Within ML-r²SCAN+U, Mg2Fe3Co3NiO12 (space group Imma) (remark: without LO-TO splitting) is found to have a highest optical phonon frequency at Γ of 700 cm-1.
potassium hexatitanate (K2Ti6O13) (space group C2/m) was studied in ML-r²SCANh (remark: without LO-TO splitting), where its highest optical phonon frequency at Γ equals 929 cm-1.
Within ML-r²SCAN+U, Mg2MnTaO6 (space group P1) (remark: without LO-TO splitting) is found to have a highest optical phonon frequency at Γ of 781 cm-1.
Within ML-r²SCANh, MoB2O6 (space group Pnma) (remark: without LO-TO splitting) is found to have a highest optical phonon frequency at Γ of 1515 cm-1.
strontium phosphide (Sr5P8) (space group P3_112) was studied in ML-HSEsol (remark: without LO-TO splitting), where its highest optical phonon frequency at Γ equals 458 cm-1.
rhodium manganese oxide (Rh3MnO8) (space group P6_3mc) was studied in ML-r²SCAN+U (remark: without LO-TO splitting), where its highest optical phonon frequency at Γ equals 691 cm-1.
Within ML-r2SCAN, Mg2Ti3O8 (space group P63mc) (remark: without LO-TO splitting) is found to have a highest optical phonon frequency at Γ of 742 cm-1.
sodium cobalt oxide (Na4CoO4) (space group P-1) was studied in ML-r²SCAN+U (remark: without LO-TO splitting), where its highest optical phonon frequency at Γ equals 684 cm-1.
Within ML-r²SCAN+rVV10, cesium magnesium scandium sulfide (CsMgScS3) (space group Cmcm) (remark: without LO-TO splitting) is found to have a highest optical phonon frequency at Γ of 406 cm-1.
C14H12N4PbS2 (space group Pc) was studied in ML-r²SCAN+rVV10 (remark: without LO-TO splitting), where its highest optical phonon frequency at Γ equals 3374 cm-1.
Within ML-r2SCAN, CaAl2F8 (space group P1) (remark: without LO-TO splitting) is found to have a highest optical phonon frequency at Γ of 716 cm-1.
Within ML-r2SCAN, barium carbonate (BaCO3) (space group Pnma) (remark: without LO-TO splitting) is found to have a highest optical phonon frequency at Γ of 1518 cm-1.